Surrogate-model predictions

{"formula": "I4/mcm CuAl2(101) with a C2/m Nb6C5(11-1) overlayer", "xc": "ML-estimated r²SCAN+rVV10", "work of separation [J/m²]": 3.15}
{"formula": "Pnma SrH2(011) on Pnnm FeSe2(010)", "xc": "ML-estimated r²SCAN+rVV10", "work of separation [J/m²]": 0.91}
{"formula": "Fm-3m LaN(100) with a Pm-3m TmIn3(100) overlayer", "xc": "ML-estimated r²SCAN+rVV10", "remark": "this method failed a lab check: work of separation", "work of separation [J/m²]": 1.28}
{"formula": "P-1 Nb2Se9(001) with a R-3m NaInSe2(10-14) overlayer", "xc": "ML-estimated r²SCAN+rVV10", "work of separation [J/m²]": 0.22}
{"formula": "Pnma MoO3(100) on I-4 Cu2ZnSnS4(001)", "xc": "ML-estimated r²SCAN+rVV10", "work of separation [J/m²]": 0.7}
{"formula": "P42/mnm RuIn3(001) with an Immm K2PtS2(001) overlayer", "xc": "ML-estimated r²SCAN+rVV10", "work of separation [J/m²]": 0.78}
{"formula": "P6222 NbSi2(0001) with a Fm-3m Pt(100) overlayer", "xc": "ML-estimated r²SCAN+rVV10", "work of separation [J/m²]": 5.07}
{"formula": "F-43m TmNiSb(110) with a Cmcm BaPd(010) overlayer", "xc": "ML-estimated r²SCAN+rVV10", "remark": "this method failed a lab check: work of separation", "work of separation [J/m²]": 1.33}
{"formula": "Fd-3m SrPd2(100) on P4/mmm FeNi(100)", "xc": "ML-estimated r²SCAN+rVV10", "work of separation [J/m²]": 2.68}
{"formula": "F-43m AgI(110) with a Pm-3m ZrRh3(100) overlayer", "xc": "ML-estimated r²SCAN+rVV10", "remark": "this method failed a lab check: work of separation", "work of separation [J/m²]": 1.71}
{"formula": "Fm-3m Co(111) with a Pm-3m TmIn3(110) overlayer", "xc": "ML-estimated r²SCAN+rVV10", "work of separation [J/m²]": 2.63}
{"formula": "Fm-3m Au(111) on Pca21 PtGeSe(010)", "xc": "ML-estimated r²SCAN+rVV10", "remark": "this method failed a lab check: work of separation", "work of separation [J/m²]": 1.11}